Approximate values from a learned model for real and hypothetical materials (not first-principles results)

Ir₃S₂TeY₆ (C2/m); ML-DFT (r2SCAN); interband part of Im ε(ω) at a photon energy of 1.25 eV 10
Nb₁₄SnV (Cmmm); ML-DFT (r2SCAN); interband part of Im ε(ω) at a photon energy of 1.25 eV 38
TbIrAl4 (P-62m); ML-DFT (r2SCAN); interband part of Im ε(ω) at a photon energy of 1.25 eV 29
Ba₂CuGe₄Ta₃ (P4̄m2); ML-DFT (r2SCAN); interband part of Im ε(ω) at a photon energy of 1.25 eV 18
TaZn₅Zr₄ (P4/mmm); ML-DFT (r2SCAN); interband part of Im ε(ω) at a photon energy of 1.25 eV 28
Ca3Ag4Bi4 (Pccn); ML-r2SCAN+rVV10; interband part of Im ε(ω) at a photon energy of 1.25 eV 13
Al₂Ni₅Zn₃ (C2/m); ML-DFT (r2SCAN); interband part of Im ε(ω) at a photon energy of 1.25 eV 19
Be₃PdSe₂ (P6₃/mmc); ML-r2SCAN+rVV10; interband part of Im ε(ω) at a photon energy of 1.25 eV 9
RbMn3Sb5 (P6/mmm); ML-r2SCAN+rVV10; interband part of Im ε(ω) at a photon energy of 1.25 eV 21
CuIr₄Li₁₂Mg₆Zn₃ (P4/mmm); ML-DFT (r2SCAN); interband part of Im ε(ω) at a photon energy of 1.25 eV 26
Li2RhMg (F-43m); ML-DFT (r2SCAN); interband part of Im ε(ω) at a photon energy of 1.25 eV 24
Fe2Au3Ti (P4/mmm); ML-DFT (r2SCAN); interband part of Im ε(ω) at a photon energy of 1.25 eV 28
Au2Al2Sn (P-3m1); ML-DFT (r2SCAN); interband part of Im ε(ω) at a photon energy of 1.25 eV 34
Ca5Mg10Zn2 (P6/m); ML-DFT (r2SCAN); interband part of Im ε(ω) at a photon energy of 1.25 eV 28
SrRh2Ge2 (I4/mmm); ML-DFT (r2SCAN); interband part of Im ε(ω) at a photon energy of 1.25 eV 19
Ca2RhGe2 (C2/m); ML-r2SCAN+rVV10; interband part of Im ε(ω) at a photon energy of 1.25 eV 17
Co₃Cu₃Te₈ (R3̄m); ML-DFT (r2SCAN); interband part of Im ε(ω) at a photon energy of 1.25 eV 19
Ge₃Sn₆Zn₂ (R3̄m); ML-DFT (r2SCAN); interband part of Im ε(ω) at a photon energy of 1.25 eV 42
Pd₁₄TaZr (P4/mmm); ML-DFT (r2SCAN); interband part of Im ε(ω) at a photon energy of 1.25 eV 36
NdIr2Si2 (I4/mmm); ML-DFT (r2SCAN); interband part of Im ε(ω) at a photon energy of 1.25 eV 20
AgBa₂Rh (P2₁/m); ML-DFT (r2SCAN); interband part of Im ε(ω) at a photon energy of 1.25 eV 21
Mg4PdAu3 (R-3m); ML-DFT (r2SCAN); interband part of Im ε(ω) at a photon energy of 1.25 eV 24
InSn₃Zr₅ (P6₃/mcm); ML-DFT (r2SCAN); interband part of Im ε(ω) at a photon energy of 1.25 eV 22
ScRhMnSi2 (I-4m2); ML-DFT (r2SCAN); interband part of Im ε(ω) at a photon energy of 1.25 eV 29
Al₈RhV₂ (P4/mmm); ML-DFT (r2SCAN); interband part of Im ε(ω) at a photon energy of 1.25 eV 26
Cu₂Ge₂Y (I4/mmm); ML-DFT (r2SCAN); interband part of Im ε(ω) at a photon energy of 1.25 eV 25
Ba₅Co₃LaMn₄Y₃ (P4/mmm); ML-DFT (r2SCAN); interband part of Im ε(ω) at a photon energy of 1.25 eV 23
IrPt₂Sn₃ (Cmmm); ML-DFT (r2SCAN); interband part of Im ε(ω) at a photon energy of 1.25 eV 20
Pt₃RhRu₃Zn (Pmmm); ML-DFT (r2SCAN); interband part of Im ε(ω) at a photon energy of 1.25 eV 70
Fe₃NiSi₂Zr₃ (P6̄2m); ML-DFT (r2SCAN); interband part of Im ε(ω) at a photon energy of 1.25 eV 31
LaPt₆Zn₄ (P6̄m2); ML-DFT (r2SCAN); interband part of Im ε(ω) at a photon energy of 1.25 eV 32
Ba₃Ga₃Zn (C2/m); ML-DFT (r2SCAN); interband part of Im ε(ω) at a photon energy of 1.25 eV 19